# Neural-network predictions (not calculations)

When SrCu2Al5 (Immm, orthorhombic) is calculated with ML-r²SCAN, the Drude plasma energy ħΩ_p is 5.07 eV.
We ran ML-r²SCAN on Y3Hf7Pt4 (C2/m, monoclinic) and found that its Drude plasma energy ħΩ_p is 2.12 eV.
We ran ML-r²SCAN on Ca2LaCu2Al7 (R-3m, rhombohedral) and found that its Drude plasma energy ħΩ_p is 4.17 eV.
When Sr2AgAu3Bi4 (P-4m2) is calculated with ML-r²SCAN+rVV10, the Drude plasma energy ħΩ_p is 3.84 eV.
When ordered TaTe0.5S1.5 (P21/m, monoclinic) is calculated with ML-r²SCAN, the Drude plasma energy ħΩ_p is 2.10 eV.
When Mn5Al9Ru17 (I-43m, cubic) is calculated with ML-r²SCAN, the Drude plasma energy ħΩ_p is 2.27 eV.
We ran ML-r²SCAN on YSc3Al4 (Pmma) and found that its Drude plasma energy ħΩ_p is 2.92 eV.
When Sc6Pd5Ga (Cmmm, orthorhombic) is calculated with ML-r²SCAN, the Drude plasma energy ħΩ_p is 4.75 eV.